| Formula | Functional | Mass density [g/cm^3] |
|---|---|---|
| amorphous SiAlOxNy (Si:Al = 98:2, O:N = 87:13) | an ML model of a learned potential | 2.34 |
| amorphous Si0.73Mg0.23Sr0.04O1.73 | an ML model of a learned potential | 2.44 |
| amorphous Ge0.11As0.31Te0.33Se0.25 | an ML model of a learned potential | 4.79 |
| amorphous As63Al37 oxynitride with 20% N | an ML model of a learned potential | 3.69 |
| amorphous Ge0.06Si0.09As0.32Se0.53 | an ML model of a learned potential | 3.91 |
| amorphous Ge45Se45Te10 | an ML model of a learned potential | 4.72 |
| amorphous Si80Sr20 oxynitride with 9% N | an ML model of a learned potential | 2.80 |
| amorphous SiSrOxNy (Si:Sr = 97:3, O:N = 65:35) | an ML model of a learned potential | 2.64 |